# Approximate values from a learned model (not simulated directly)

ML-r²SCAN with hybrid band edges gives Pr0.8Lu0.2O1.5/4H-SiC (remark: a learned potential made the glass; this method failed a lab check; 4f levels left out) an electron barrier of -0.18 eV.
ML-r²SCAN+rVV10 with HSE06 band edges gives a copper vacancy defect in CuAlSnSe4 (I-4) (remark: further charges may be stable) a transition level above valence band (0/-1) of 0.07 eV.
ML-r²SCAN with HSE06's shift predicts that non-crystalline Si74Ge14In12 (remark: a learned potential made the glass; this method failed a lab check) has an estimated Tauc gap of 0.99 eV.
ML-r²SCAN with HSE06 band edges predicts that TiAl2 on top of GaN (0001) (remark: this method failed a lab check) has an electron barrier of 0.35 eV.
ML-r²SCAN with HSE06 band edges gives calcium at the carbon position in ordered Al2CSe0.5S0.5 (I-4) (remark: further charges may be stable) a transition level above valence band (+1/0) of 1.62 eV.
ML-PBEsol+SOC gives Co2MnAu4 (Fd-3m) a resistivity at 300 K of 11.9 μΩ cm.
ML-HSE06+SOC predicts that the interface of In0.0625Al0.125Ga0.8125N with In0.3125Al0.3125Ga0.375N, pseudomorphic on AlN(0001) (remark: this method failed a lab check) has an electron barrier from the first layer into the second of -0.50 eV.
ML-r²SCAN+rVV10 with HSE06 band edges gives Sb (0001) bonded to LaAlO3 (10−10) an electron barrier of 2.23 eV.
ML-r2SCAN gives the (113) surface of Ta2Hg3O8 (C2/m) an ionization potential of 6.97 eV.
ML-r2SCAN gives Ca3Al11 (Immm) a plasma frequency of 4.56 eV.
ML-r²SCAN+rVV10 gives N13H16S2 (P-1) a mean electron effective mass of 5.1 electron masses.
ML-r²SCAN+rVV10 gives Tl (0001) bonded to CeO2 (110) (remark: this method failed a lab check) a work of separation of 0.87 J/m².
ML-r2SCAN gives SiO2/HfO2 (amorphous, oxide dipole layer with Al/La = 75/25) (remark: a learned potential made the glass; this method failed a lab check; the HfO2 is largely crystalline) a threshold shift of -0.162 V.
ML-r²SCAN+rVV10 predicts that NaSbP2S6 (P21/c) has a mean linear thermal expansion at 300 K of 21.4 ppm/K.
ML-RPBE gives the (11-21) surface of NbGe2 (P6222) an adsorption energy of N by RPBE of -0.39 eV.
ML-DD-RSH-CAM with spin-orbit coupling gives PbMg15Te8Se8 (C2) an estimated band gap of 2.76 eV.
ML-r²SCAN+rVV10 gives non-crystalline P0.61B0.39O1.78N0.22 (remark: a learned potential made the glass) a Young's modulus of 56 GPa.
ML-r²SCAN+rVV10 gives Ca2ZnN2 (001) covered by Sn (100) (remark: this method failed a lab check) a work of separation of 0.86 J/m².
ML-r²SCAN with HSE06 band edges gives an yttrium antisite on the rubidium site in RbYSe2 (P63/mmc) (remark: further charges may be stable) a transition level above valence band (0/-1) of 2.89 eV.
an ML model of a dielectric-dependent hybrid+SOC gives the interface of Ba0.5Sr0.5Sn0.5Ti0.5O3 with Ca0.5Pb0.5SnO3, pseudomorphic on NaTa0.25Nb0.75O3(001) (remark: this method failed a lab check) a hole barrier from the first layer into the second of -1.18 eV.
an ML model of the study of adsorption in HSE06+D4 (starting from r²SCAN's structures) gives a Nb2Ge3(001) slab (I4/mmm) an adsorption energy of H by HSE06+D4 of 0.09 eV.
an ML model of a dielectric-dependent hybrid+SOC predicts that Na0.5Ag0.5NbO3/PbTiO3 on BaTi0.25Ge0.75O3(001) (remark: this method failed a lab check) has an electron barrier from the first layer into the second of 0.36 eV.
ML-r²SCAN+rVV10 gives Si28H16Cu2F8Nb2O10 (P-1) a bulk modulus of 21.5 GPa.
ML-r2SCAN gives Sr2AuIn7 (Pmmm) a formation energy of -0.45 eV per atom.
ML-HSE06+SOC predicts that the interface of Si0.03125Ge0.96875 with GaP, pseudomorphic on GaAs(001) (remark: this method failed a lab check) has a hole barrier from the first layer into the second of 0.82 eV.
ML-RPBE predicts that the (101) surface of La2Ni2O5 (P42/m) has an adsorption energy of O by RPBE of 1.26 eV.
ML-HSE06 predicts that an Ag2SO4(10-11) slab (R-3) (from the bulk band edges) has an ionization potential of 7.10 eV.
ML-r²SCAN+rVV10 predicts that Pt (111) bonded to Co-terminated CoSi (111) (remark: this method failed a lab check) has a work of separation of 3.95 J/m².
ML-r²SCAN with HSE06 band edges gives ScPd2Ga on top of CdZnTe2 (001) (remark: this method failed a lab check) an electron barrier of 0.47 eV.
ML-r2SCAN predicts that a neutral boron vacancy defect in Ta2OsB2 (P4/mnc) (under boron-rich conditions) has a formation energy of 1.61 eV.
ML-r2SCAN gives La2RhInAg (P21/m) a bulk modulus of 60 GPa.
ML-r2SCAN predicts that Sr2Au6Ga (P-3m1) has an estimated band gap of 0.00 eV.